Surrogate-model predictions for real and hypothetical materials (not simulated directly):

We ran ML-r2SCAN on ordered Pd3As0.0625P0.9375 [Cm] and found that its plasma frequency is 2.35 eV.
We ran ML-r2SCAN on Zn2Pt2LaSr [P-3m1] and found that its plasma frequency is 4.38 eV.
When W10Pr2C3 [Amm2] is calculated with ML-r2SCAN, the plasma frequency is 3.05 eV.
When Ga4ZnNbMg2Ca3 [P-3m1] is calculated with ML-r2SCAN, the plasma frequency is 2.98 eV.
When Pd4LiMo [P4/mmm] is calculated with ML-r2SCAN, the plasma frequency is 5.82 eV.
When ordered YIn0.5Ga1.5FeIr [P-6m2] is calculated with ML-r2SCAN, the plasma frequency is 2.57 eV.
When Ru2Ta6Ti [C2/m] is calculated with ML-r2SCAN, the plasma frequency is 4.57 eV.
When ZrScC [C2/m] is calculated with ML-r2SCAN, the plasma frequency is 2.78 eV.
When InAuCuSb [P3m1] is calculated with ML-r2SCAN, the plasma frequency is 6.27 eV.
We ran ML-r2SCAN on CuMgSc [P-62m] and found that its plasma frequency is 3.92 eV.
When Zn2Ge3 [C2/m] is calculated with ML-r2SCAN, the plasma frequency is 4.17 eV.
We ran ML-r2SCAN on GaAu8K4 [C2/m] and found that its plasma frequency is 3.20 eV.